Calculated results with some random noise added

crystal  space group  case  functional  remark  result
cubic Y2O3  Ia-3  complex formed by a Ca-for-Y substitution and an O-site vacancy  approximate HSE06 hybrid DFT  at or just beyond a band edge in HSE06  transition level ε(-/2-) measured from the VBM 6.06 eV
rhombohedral perovskite LaAlO3  -  complex formed by a N-for-O substitution and a Sr-for-La substitution  approximate HSE06 hybrid DFT  N_O–Sr_La(+5) may not be converged  transition level ε(5+/3+) measured from the VBM 0.51 eV
rock-salt MgO  -  complex formed by a Ti-for-Mg substitution and an O-site vacancy  approximate HSE06 hybrid DFT  Ti_Mg–v_O(+4) may not be converged  association energy for Ti(Mg)•• + V(O)•• ⇌ (Ti(Mg)–V(O))•••• (positive if bound) -1.76 eV
HfZrO4  Pc  Y on Hf's site next to a vacancy of O, an ordered alloy  approximate HSE06 hybrid DFT  -  association energy for Y(Hf)′ + V(O)•• ⇌ (Y(Hf)–V(O))• (positive if bound) 0.83 eV